{"compound": "interface between Ni₂Ga₃ and α-Ga₂O₃(0001)", "method": "ML-r2SCAN", "interface energy [J/m2]": 1.47}